# A fitted model's guesses for real and hypothetical materials (not simulated directly)

ML-r2SCAN+rVV10 gives the (0 0 1) surface of C8H7F3O6PbS in P-1 a surface energy γ of 0.2 J/m^2.
ML-r²SCAN predicts that the (1 1 0) surface of Sc4Te3 in I-43d has a surface energy γ of 0.8 J/m^2.
ML-r2SCAN+rVV10 predicts that the (001) surface of VNdSe4 in C2/m has a surface energy γ of 0.2 J/m^2.
ML-RPBE gives the (1 0 1) surface of FeCo2Se4 in C2/m a surface energy γ of 0.2 J/m^2.